Surrogate-model predictions

According to estimated r2SCAN+rVV10, P63/mcm Hf5Ge3(10-10) on P63/mmc Ta4AlC3(0001) has an ideal work of separation (W_sep) of 4.31 J/m².
At the estimated r2SCAN+rVV10 level, orthorhombic BaI2(001) with a tetragonal CuAu(101) overlayer (remark: this method failed a lab check: work of separation) shows an ideal work of separation (W_sep) of 0.68 J/m².
According to estimated r2SCAN+rVV10, hexagonal NdGa2(0001) with a rhombohedral Sb(01-15) overlayer has an ideal work of separation (W_sep) of 1.98 J/m².
At the estimated r2SCAN+rVV10 level, rhombohedral TlBiS2(0001) with a tetragonal BaS3(100) overlayer shows an ideal work of separation (W_sep) of 0.46 J/m².
At the estimated r2SCAN+rVV10 level, Ir(001) on BaF2(111) (fluorite structure) (remark: this method failed a lab check: a work of adhesion's change between two substrates) shows a separation work of 0.69 J/m².
According to estimated r2SCAN+rVV10, Pt3Sn(111) on TiSi2(111) (C54 structure) (remark: this method has passed no lab check, and failed one on pairs that react) has a separation work of 3.03 J/m².
According to estimated r2SCAN+rVV10, face-centered cubic Rh(111) with a δ-TaNi3(010) overlayer has an ideal work of separation (W_sep) of 5.25 J/m².
According to estimated r2SCAN+rVV10, t-HfO2(001) with a cubic LaSb(100) overlayer (remark: this method failed a lab check: work of separation) has an ideal work of separation (W_sep) of 0.89 J/m².
At the estimated r2SCAN+rVV10 level, L12 ThRh3(111) with a cubic NdSe(100) overlayer shows an ideal work of separation (W_sep) of 2.29 J/m².
According to estimated r2SCAN+rVV10, cubic YbHg(100) with a hexagonal Nb2AlC(0001) overlayer has an ideal work of separation (W_sep) of 3.08 J/m².
At the estimated r2SCAN+rVV10 level, cubic CaO(100) with a cubic MgAg(111) overlayer (remark: this method failed a lab check: work of separation) shows an ideal work of separation (W_sep) of 0.84 J/m².
According to estimated r2SCAN+rVV10, P21/m TiS3(001) on Pnma LaBO3(101) has an ideal work of separation (W_sep) of 0.38 J/m².